formula & symmetry & case & method & remark & result \\
\hline
TiGdAsO$_6$ & No. 143 & - & ML-GW (G0W0 from r²SCAN) & - & estimated E$_{gap}$ 5.22 eV \\
WSr$_3$Cs$_4$I$_9$Cl$_6$ & No. 2 & - & ML-r²SCAN+U+rVV10 & without LO-TO splitting & maximum zone-center phonon frequency (no LO-TO splitting) 252 cm⁻¹ \\
Na$_2$Tl$_2$P$_2$Se$_6$ & No. 12 & - & ML-r²SCAN+rVV10 & - & CBM effective mass 0.44 m_0 \\
Ca$_4$Sb$_2$O$_9$ & No. 165 & at T = 300 K & ML-r2SCAN & - & κ$_{lat}$ without phonon-isotope scattering 5.7 W m⁻¹ K⁻¹ \\
Ir$_2$ZnMo & No. 123 & - & ML-r2SCAN & - & shear modulus μ 135 GPa \\
Nb$_6$C$_5$N & No. 12 & - & ML-r2SCAN & - & estimated E$_{gap}$ 0.00 eV \\
Gd$_3$ONSe$_2$ & No. 12 & Va$_{\mathrm{N}}$ center, at the allowed chemical potentials that minimize its formation energy & ML-r²SCAN with HSE06 band edges & further charges may be stable & midgap formation energy -0.14 eV \\
CdCl$_2$(0001) [R$\bar{3}$m] on Al(100) [Fm$\bar{3}$m], fit 2 & - & - & ML-r²SCAN+rVV10 & this method failed a lab check & work per unit area to separate the interface into two free surfaces 0.25 J/m^2 \\
Be$_7$MgTe$_8$ & No. 36 & - & ML-r²SCAN and r²SCAN+rVV10 & - & static ε$_r$ 8.3 \\
a-(SiO$_2$)$_{0.611}$(Y$_2$O$_3$)$_{0.274}$(TiO$_2$)$_{0.115}$ & - & - & ML-r2SCAN & a learned potential made the glass & formation energy -3.33 eV atom⁻¹ \\
LiVPO4 & Pnma & - & ML-HSE06 & - & estimated E$_{gap}$ 4.23 eV \\
BaS(100) [Fm$\bar{3}$m]/InS(010) [Pnnm] interface & - & - & ML-r²SCAN+rVV10 with HSE06 band edges & - & barrier height for holes going from BaS to InS -0.28 eV \\
Bi$_4$As$_2$Se$_3$ & No. 164 & S$_{\mathrm{i}}$ center & an ML model of the study of a defect (r²SCAN+rVV10, against HSE06's band edges) & further charges may be stable & ΔH$_f$ of the defect at E$_F$ = E$_{VBM}$ + E$_g$/2 in its most favorable growth limit 1.31 eV \\
VCr$_3$O$_6$ & No. 148 & - & ML-r²SCAN+U and PBEsol+U & - & high-frequency relative permittivity 7.07 \\
monolayer SnS contacted by AuAl$_2$(111) & - & - & ML-r²SCAN+rVV10 with HSE06 band edges & this method failed a lab check & Schottky barrier to the conduction band 0.85 eV \\
Zn$_2$HgMg$_2$Te$_5$ & No. 36 & - & ML-r²SCAN+rVV10 & - & heat of formation -0.64 eV atom⁻¹ \\
amorphous B61Si25Li14 oxide & - & - & ML-r²SCAN+rVV10 & a learned potential made the glass & formation energy -2.65 eV atom⁻¹ \\
YBSe3 & P21/c & - & ML-r2SCAN & - & high-frequency relative permittivity 7.36 \\
BaMoO$_4$(001) [I4$_1$/a] on Ti$_8$C$_5$(01$\bar{1}$2) [R$\bar{3}$m] & - & - & ML-r²SCAN+rVV10 & this method failed a lab check & work per unit area to separate the interface into two free surfaces 2.08 J/m^2 \\
(001)-oriented Al$_4$Rh$_{10}$Si$_6$O surface & No. 71 & - & ML-r2SCAN & - & surface energy γ 0.92 J/m^2 \\
a-Be$_2$Ga$_2$O$_5$–monolayer MoS$_2$ interface & - & - & ML-r²SCAN with hybrid band edges & a learned potential made the glass; this method failed a lab check & barrier height for electrons going from MoS$_2$ to Be$_2$Ga$_2$O$_5$ 1.52 eV \\
CuSrGe$_3$ & No. 65 & - & ML-r2SCAN & - & shear modulus μ 46.4 GPa \\
amorphous Ho1O0.91N0.39 on monolayer MoSe2 & - & - & ML-r²SCAN with hybrid band edges & a learned potential made the glass; this method failed a lab check; 4f levels left out & barrier height for electrons going from MoSe$_2$ to Ho$_1$O$_{0.91}$N$_{0.39}$ 2.28 eV \\
(100)-oriented IrNiTa surface & No. 62 & - & ML-r2SCAN & - & WF 4.36 eV \\